Machine-learning estimates, not calculations

- hexagonal La2O3, nearest-neighbor pair of Zn substituting for La and P replacing a La atom: ML-predicted HSE06 binding energy of the +2 complex 0.68 eV
- HfO2 in Pca21, V_Hf-Li_i pair: surrogate HSE06 association energy for v_Hf(-4) + Li_i(+1) → v_Hf–Li_i(-3) 3 eV
- zinc-blende ZnSe in F-43m, Ga_Se-V_Se complex: ML-estimated HSE06 binding energy (positive if they attract) (Ga_Se(-1) + v_Se(0) → Ga_Se–v_Se(-1)) 0.54 eV
- zinc-blende GaAs, nearest-neighbour pair of the Co_i defect and a single Te atom replacing As: ML-HSE06 binding energy (positive if they attract) (Fermi level at the conduction band's bottom) -0.22 eV